# Neural-network predictions

Compound	Space group	Theory	Best-axis ρλ [×10⁻¹⁶ Ω m²]
SrAu4Sb	Cmcm	ML-r²SCAN	17.3
Ta18Al5PtAu2	P4/mmm	ML-r²SCAN	13.8